Machine-learning estimates, not calculations

1. I-42d AgInSe2(110) on I-42d CdGeAs2(110): ML-predicted r2SCAN+rVV10 work of separation 1.05 J/m2
2. ScAl₃ (110)/MnO₂ (110) stack: ML-predicted r2SCAN+rVV10 (remark: this method failed a lab check: work of separation) work of separation 3.16 J/m2
3. ZrSi₂ (001)/LuRh₂ (100) stack: ML-predicted r2SCAN+rVV10 work of separation 3.75 J/m2
4. TiSi₂ (010) (Cmcm)/ScNi₂ (111) stack: ML-predicted r2SCAN+rVV10 work of separation 4.24 J/m2
5. PdGe (111)/NiB (010) stack: ML-predicted r2SCAN+rVV10 work of separation 2.31 J/m2
6. Ia-3 AgSbF6(110) on P3221 SiO2(10-11): ML-predicted r2SCAN+rVV10 work of separation 1.96 J/m2
7. CdBr₂ (0001)/AgInS₂ (101) stack: ML-predicted r2SCAN+rVV10 work of separation 0.2 J/m2
8. P-3m1 CaZn2P2(0001) on Fm-3m LiF(100): ML-predicted r2SCAN+rVV10 work of separation 0.41 J/m2